Within ML-r2SCAN meta-GGA, Y4RhZnSi2 (P-6m2) is found to have an Im ε_inter at ħω = 0.5 eV of 44.8. Mg2FeRhAs2 (Ibam) was studied in ML-r2SCAN meta-GGA, where its Im ε_inter at ħω = 0.5 eV equals 26.1. Within ML-r2SCAN meta-GGA, Li3Mg2MnNiPb3 (Pm) is found to have an Im ε_inter at ħω = 0.5 eV of 25.4. LiCeB12 (I4mm) was studied in ML-r2SCAN meta-GGA, where its Im ε_inter at ħω = 0.5 eV equals 13.3.